- amorphous SiO2/HfO2 with an oxide layer of 75% Zr and 25% Ba: ML-r2SCAN (remark: a learned potential made the glass; this method failed a lab check; the HfO2 is largely crystalline) threshold shift -0.530 V
- amorphous SiO2/HfO2 with an oxide layer of 50% Ta and 50% Th: ML-r2SCAN (remark: a learned potential made the glass; this method failed a lab check; the HfO2 is largely crystalline) threshold shift -0.253 V
- amorphous SiO2/HfO2 with an oxide layer of 50% In and 50% Yb: ML-r2SCAN (remark: a learned potential made the glass; this method failed a lab check; the HfO2 is largely crystalline) threshold shift -0.173 V
- amorphous SiO2/HfO2 gate stack with 50% Ca–50% W oxide dipole layer: ML-r2SCAN (remark: a learned potential made the glass; this method failed a lab check; the HfO2 is largely crystalline) threshold shift -0.493 V
- amorphous SiO2/HfO2 with an oxide layer of 50% Ce and 50% Sn: ML-r2SCAN (remark: a learned potential made the glass; this method failed a lab check; the HfO2 is largely crystalline) threshold shift -0.310 V
- amorphous SiO2/HfO2 with an oxide layer of 50% Bi and 50% U: ML-r2SCAN (remark: a learned potential made the glass; this method failed a lab check; the HfO2 is largely crystalline) threshold shift -0.387 V
- amorphous SiO2/HfO2 with an oxide layer of 75% Ti and 25% P: ML-r2SCAN (remark: a learned potential made the glass; this method failed a lab check; the HfO2 is largely crystalline) threshold shift -0.207 V
- amorphous SiO2/HfO2 with an oxide layer of 50% Lu and 50% Pa: ML-r2SCAN (remark: a learned potential made the glass; this method failed a lab check; the HfO2 is largely crystalline) threshold shift -0.093 V
- amorphous SiO2/HfO2 gate stack with 75% Cs–25% Lu oxide dipole layer: ML-r2SCAN (remark: a learned potential made the glass; this method failed a lab check; the HfO2 is largely crystalline) threshold shift -1.739 V
- amorphous SiO2/HfO2 gate stack with 75% Li–25% Al oxide dipole layer: ML-r2SCAN (remark: a learned potential made the glass; this method failed a lab check; the HfO2 is largely crystalline) threshold shift -0.674 V
- amorphous SiO2/HfO2 gate stack with 75% Ba–25% Sn oxide dipole layer: ML-r2SCAN (remark: a learned potential made the glass; this method failed a lab check; the HfO2 is largely crystalline) threshold shift -1.099 V
- amorphous SiO2/HfO2 gate stack with 75% Ce–25% Ti oxide dipole layer: ML-r2SCAN (remark: a learned potential made the glass; this method failed a lab check; the HfO2 is largely crystalline) threshold shift -0.449 V
- amorphous SiO2/HfO2 gate stack with 50% Na–50% Te oxide dipole layer: ML-r2SCAN (remark: a learned potential made the glass; this method failed a lab check; the HfO2 is largely crystalline) threshold shift -1.220 V
- amorphous SiO2/HfO2 gate stack with 75% Ta–25% Tl oxide dipole layer: ML-r2SCAN (remark: a learned potential made the glass; this method failed a lab check; the HfO2 is largely crystalline) threshold shift -0.452 V
- amorphous SiO2/HfO2 gate stack with 75% Mo–25% Dy oxide dipole layer: ML-r2SCAN (remark: a learned potential made the glass; this method failed a lab check; the HfO2 is largely crystalline) threshold shift -0.240 V
- SiO2/HfO2 (amorphous, dipole layer: Bi oxide, cation dose: 10.9×10¹⁴/cm²): ML-r2SCAN (remark: a learned potential made the glass; this method failed a lab check; the HfO2 is largely crystalline) threshold shift -0.719 V
- amorphous SiO2/HfO2 gate stack with 75% Ti–25% Rb oxide dipole layer: ML-r2SCAN (remark: a learned potential made the glass; this method failed a lab check; the HfO2 is largely crystalline) threshold shift -0.692 V
- amorphous SiO2/HfO2 gate stack with 75% Eu–25% Ce oxide dipole layer: ML-r2SCAN (remark: a learned potential made the glass; this method failed a lab check; the HfO2 is largely crystalline) threshold shift -0.434 V
- amorphous SiO2/HfO2 with an oxide layer of 50% Sm and 50% Gd: ML-r2SCAN (remark: a learned potential made the glass; this method failed a lab check; the HfO2 is largely crystalline) threshold shift -0.477 V
- amorphous SiO2/HfO2 with an oxide layer of 75% Al and 25% Ta: ML-r2SCAN (remark: a learned potential made the glass; this method failed a lab check; the HfO2 is largely crystalline) threshold shift 0.147 V
- amorphous SiO2/HfO2 gate stack with 75% Sc–25% Te oxide dipole layer: ML-r2SCAN (remark: a learned potential made the glass; this method failed a lab check; the HfO2 is largely crystalline) threshold shift -0.282 V
- amorphous SiO2/HfO2 gate stack with 50% Mg–50% Rb oxide dipole layer: ML-r2SCAN (remark: a learned potential made the glass; this method failed a lab check; the HfO2 is largely crystalline) threshold shift -1.282 V
- SiO2/HfO2 (amorphous, dipole layer: Al oxide, cation dose: 3.6×10¹⁴/cm²): ML-r2SCAN (remark: a learned potential made the glass; this method failed a lab check; the HfO2 is largely crystalline) threshold shift 0.200 V
- amorphous SiO2/HfO2 gate stack with 75% Nb–25% Sc oxide dipole layer: ML-r2SCAN (remark: a learned potential made the glass; this method failed a lab check; the HfO2 is largely crystalline) threshold shift -0.144 V
- amorphous SiO2/HfO2 gate stack with 50% W–50% Zr oxide dipole layer: ML-r2SCAN (remark: a learned potential made the glass; this method failed a lab check; the HfO2 is largely crystalline) threshold shift -0.150 V
- amorphous SiO2/HfO2 gate stack with 75% Be–25% Sr oxide dipole layer: ML-r2SCAN (remark: a learned potential made the glass; this method failed a lab check; the HfO2 is largely crystalline) threshold shift -0.315 V
- amorphous SiO2/HfO2 with an oxide layer of 75% Eu and 25% Te: ML-r2SCAN (remark: a learned potential made the glass; this method failed a lab check; the HfO2 is largely crystalline) threshold shift -0.476 V
- amorphous SiO2/HfO2 gate stack with 75% Ra–25% Te oxide dipole layer: ML-r2SCAN (remark: a learned potential made the glass; this method failed a lab check; the HfO2 is largely crystalline) threshold shift -1.173 V
- SiO2/HfO2 (amorphous, dipole layer: Nd oxide, cation dose: 3.6×10¹⁴/cm²): ML-r2SCAN (remark: a learned potential made the glass; this method failed a lab check; the HfO2 is largely crystalline) threshold shift -0.574 V
- amorphous SiO2/HfO2 with an oxide layer of 50% Mg and 50% Zr: ML-r2SCAN (remark: a learned potential made the glass; this method failed a lab check; the HfO2 is largely crystalline) threshold shift -0.186 V
- amorphous SiO2/HfO2 gate stack with 75% Ge–25% V oxide dipole layer: ML-r2SCAN (remark: a learned potential made the glass; this method failed a lab check; the HfO2 is largely crystalline) threshold shift -0.131 V
- amorphous SiO2/HfO2 gate stack with 50% Lu–50% Th oxide dipole layer: ML-r2SCAN (remark: a learned potential made the glass; this method failed a lab check; the HfO2 is largely crystalline) threshold shift -0.285 V